Neural-network predictions for possibly hypothetical materials

When a-Sn–La–Te (25 at.% Sn, 6 at.% La and 69 at.% Te) is calculated with ML-r2SCAN+rVV10 (remark: a learned potential made the glass), the elastic modulus is 24.0 GPa.
When Ag₄SiO₅ (space group I4̄) is calculated with ML-r²SCAN, the K_0 is 91 GPa.
When Mo₃FeRu₂ (space group P4/mmm) is calculated with ML-r²SCAN, the shear modulus μ is 105 GPa.
We ran ML-r²SCAN on Sr₂Ga₃Sn (space group P3̄m1) and found that its estimated E_gap is 0.00 eV.
When monoclinic MoO₂(101̄)/trigonal CaMg₂N₂(0001) is calculated with ML-r2SCAN+rVV10 with HSE06 band edges (remark: this method failed a lab check), the n-type Schottky barrier is 2.84 eV.
We ran ML-r2SCAN+rVV10 with HSE06 band edges on RuAl(110) deposited on ZnO(101̄0) (wurtzite type) and found that its n-type Schottky barrier is -0.01 eV.
When CaAg₄Sn₁₂ (space group Im3̄) is calculated with ML-r²SCAN, the K_0 is 56 GPa.
When the (112) facet of ordered TiGa₀.₅Al₀.₅ (space group P4/mmm) is calculated with ML-BEEF-vdW, on RPBE's structures, the ΔE_ads of Cl* (DFT, BEEF-vdW) is -2.04 eV.